Machine-learning estimates, not calculations

zinc-blende GaP, Mo-on-Ga substitution and a single In atom replacing Ga on neighbouring sites
functional: ML-estimated HSE06
binding energy with the Fermi level at the valence band's top: 0.02 eV